Neural-network predictions for materials that may not exist (not calculations)

YVO4 (100)/PtS (101) stack by ML-r²SCAN+rVV10 (remark: this method failed a lab check) -> work of separation 0.74 J/m²
I4/mcm CuAl2(101) on I-42d ZnSnAs2(101) by ML-r²SCAN+rVV10 (remark: this method failed a lab check) -> work of separation 1.28 J/m²
Co2FeAl (111)/Gd2O3 (110) stack by ML-r²SCAN+rVV10 (remark: this method failed a lab check) -> work of separation 2.03 J/m²
RuAl2 (111)/NbSb2 (10-1) stack by ML-r²SCAN+rVV10 (remark: this method failed a lab check) -> work of separation 1.62 J/m²
Fm-3m Al(110) on Pm-3m Ti3AlN(110) by ML-r²SCAN+rVV10 (remark: this method failed a lab check) -> work of separation 3.96 J/m²
HfS2 (0001)/ScSe (100) stack by ML-r²SCAN+rVV10 (remark: this method failed a lab check) -> work of separation 0.93 J/m²
Pm-3m LiTl(100) on Pmc21 AlGaN2(010) [wurtzite (10-10)] by ML-r²SCAN+rVV10 (remark: this method failed a lab check) -> work of separation 1.64 J/m²
GdNbO4 (010)/KAgO (101) stack by ML-r²SCAN+rVV10 (remark: this method failed a lab check) -> work of separation 0.64 J/m²
Fe3Si (111)/TiN (100) stack, coincidence cell 2 by ML-r²SCAN+rVV10 (remark: this method failed a lab check) -> work of separation 2.90 J/m²
Pt2B (10-10)/Bi12SiO20 (100) stack by ML-r²SCAN+rVV10 (remark: this method failed a lab check) -> work of separation 1.42 J/m²
Bi (0001)/Ru (0001) stack by ML-r²SCAN+rVV10 (remark: this method failed a lab check) -> work of separation 1.88 J/m²
Co2MnAl (100)/CaMg2Bi2 (10-11) stack by ML-r²SCAN+rVV10 (remark: this method failed a lab check) -> work of separation 1.73 J/m²
ZnAl2Se4 (100)/cubic TaN (100) stack by ML-r²SCAN+rVV10 (remark: this method failed a lab check) -> work of separation 0.80 J/m²
NiB (111)/NiAl (110) stack by ML-r²SCAN+rVV10 (remark: this method failed a lab check) -> work of separation 3.27 J/m²
SrO (100)/tetragonal Ge (100) stack by ML-r²SCAN+rVV10 (remark: this method failed a lab check) -> work of separation 0.78 J/m²
I4/mcm Nb5Si3(110) on C2/m TaAs2(20-1) by ML-r²SCAN+rVV10 (remark: this method failed a lab check) -> work of separation 3.40 J/m²
KBr (100)/MoSe2 (0001) stack, coincidence cell 2 by ML-r²SCAN+rVV10 (remark: this method failed a lab check) -> work of separation 0.23 J/m²
Pm-3m NbRh3(110) on F-43m BP(110) by ML-r²SCAN+rVV10 (remark: this method failed a lab check) -> work of separation 3.73 J/m²
MgSe (100)/SrAgP (10-10) stack by ML-r²SCAN+rVV10 (remark: this method failed a lab check) -> work of separation 0.52 J/m²
RbTbSe2 (10-14)/RbYS2 (10-11) stack by ML-r²SCAN+rVV10 (remark: this method failed a lab check) -> work of separation 0.49 J/m²
Co2Al9 (101)/Fe2B (101) stack by ML-r²SCAN+rVV10 (remark: this method failed a lab check) -> work of separation 3.83 J/m²
P4/n SrBr2(110) on Fm-3m K2Se(110) by ML-r²SCAN+rVV10 (remark: this method failed a lab check) -> work of separation 0.52 J/m²
ZnSb (100)/YF3 (010) stack by ML-r²SCAN+rVV10 (remark: this method failed a lab check) -> work of separation 0.27 J/m²
Fm-3m Cu(111) on P-3m1 MgI2(0001) by ML-r²SCAN+rVV10 (remark: this method failed a lab check) -> work of separation 0.38 J/m²